# Surrogate-model predictions for known or invented materials

| Compound | Functional | Free energy of segregation to grain boundaries [eV] |
|---|---|---|
| Pt(Ga) alloy at 400 K | ML-r²SCAN | -0.1 |
| Se in Rh at 600 K | ML-r²SCAN | -1.1 |
| Cu(O) alloy at 650 K | ML-r²SCAN | -0.8 |
| Co(B) alloy at 500 K | ML-r²SCAN | -1.5 |
| O in Al at 750 K | ML-r²SCAN | -0.3 |
| Ni(Bi) alloy at 400 K | ML-r²SCAN | -1.2 |
| W(La) alloy at 500 K | ML-r²SCAN | -2.7 |
| Cu(N) alloy at 850 K | ML-r²SCAN | -0.6 |
| Ti(Ba) alloy at 650 K | ML-r²SCAN | -0.6 |
| Pd(Co) alloy at 700 K | ML-r²SCAN | -0.2 |
| Au(Zr) alloy at 500 K | ML-r²SCAN | -0.2 |
| Al(V) alloy at 600 K | ML-r²SCAN | -0.2 |
| La in Rh at 550 K | ML-r²SCAN | -1.8 |
| Pt(N) alloy at 700 K | ML-r²SCAN | -0.3 |
| Zn in Co at 600 K | ML-r²SCAN | -0.2 |
| Sn in an hcp Co matrix (T = 900 K) | ML-r²SCAN | -0.6 |
| Ir(In) alloy at 550 K | ML-r²SCAN | -0.8 |
| H in an hcp Co matrix (T = 900 K) | ML-r²SCAN | -0.2 |
| In in Al at 900 K | ML-r²SCAN | -0.5 |
| O in Cu at 700 K | ML-r²SCAN | -0.8 |
| In in Cu at 850 K | ML-r²SCAN | -0.5 |
| Ta in W at 700 K | ML-r²SCAN | -0.2 |
| Co(Hg) alloy at 650 K | ML-r²SCAN | -0.7 |
| Au(Sc) alloy at 600 K | ML-r²SCAN | -0.2 |
| Au(Fe) alloy at 650 K | ML-r²SCAN | -0.1 |
| Al(Ir) alloy at 400 K | ML-r²SCAN | -0.6 |
| Ti(Sb) alloy at 850 K | ML-r²SCAN | -0.3 |
| Au(Ta) alloy at 600 K | ML-r²SCAN | -0.2 |
| Pd(Cl) alloy at 400 K | ML-r²SCAN | -0.9 |
| Co(C) alloy at 900 K | ML-r²SCAN | -0.6 |
| Al(O) alloy at 800 K | ML-r²SCAN | -0.3 |
| Cd in Pt at 400 K | ML-r²SCAN | -0.2 |